Crystal	Space group	Functional	Mean imaginary part of the interband dielectric function from 800 to 2500 nm
MgTaSi₂Ni₉Ir₃	P-1	ML-DFT (r2SCAN)	52